Surrogate-model predictions

Pt(111) [Fm-3m] with a TiSi(210) [Pnma] overlayer
functional: estimated r2SCAN+rVV10
ideal work of separation: 4.3 J m⁻²

P63/mmc Mg(10-10) on P-3m1 SiTe2(0001)
functional: estimated r2SCAN+rVV10
ideal work of separation: 1.19 J m⁻²